These calculated values have been blurred a little, so none is exact.

Here the segregation energy (from the interior of AlAs) for a substitutional Be impurity (Al or Ga site) at the AlAs/GaAs(001) interface (2D concentration of 1.56×10¹⁴ atoms per cm²) is given by approximate r²SCAN as about -0.4 eV.
The approximate r²SCAN result for the solute-vacancy binding energy (positive if they attract) of Pd migration by the vacancy mechanism in W (Im-3m, bcc, on W's site, paired with a vacancy of W) is 0.71 eV.
With exchange and correlation described by approximate r²SCAN+rVV10 with HSE06 band edges, the hole barrier from the lower sheet into the upper for a CaI2/MoO3 heterobilayer (remark: this method failed a lab check: barrier for holes) is about -2.67 eV.
Approximate r²SCAN+rVV10 with HSE06 band edges | cubic MgS(100) with a scheelite-type SrZnF4(001) overlayer | conduction offset (film less substrate) | 0.15 eV
Density functional theory with approximate r²SCAN puts the transition level above valence band (+2/+1) for the Li_Ga-Hf_Ga associate in β-Ga2O3 at about -0.1 eV.
Question: For the AlN/GaN heterojunction, coherently strained to (0001)-oriented Al0.625Ga0.375N, what is the electron barrier from the first layer into the second in approximate HSE06 + spin-orbit coupling? Answer: about -1.30 eV.
In the approximate HSE description of Ta on Hf's site next to a vacancy of Hf in HfZrO4 (Pc, an ordered alloy), the transition level above valence band (-1/-3) is 2.2 eV.
Using approximate r²SCAN+rVV10 with HSE06 band edges, we find that the hole barrier from the lower sheet into the upper for a HfSSe/MoSe2 heterobilayer (remark: this method failed a lab check: barrier for holes) is about 0.4 eV.
Q: What is the approximate r²SCAN+rVV10 with HSE06 band edges valence offset (film less substrate) for TiO2(110) [P42/mnm] with a cubic InAs(110) overlayer? A: 1.78 eV.
The value we adopt for the approximate HSE top of the highest hop in which the guest moves of vacancy-mediated indium diffusion on the titanium sublattice in rutile TiO2 (net charge -5) (remark: The guest and the vacancy have formal charges of one sign, so they may repel, and be kept together only by the definition) is 2.0 eV.
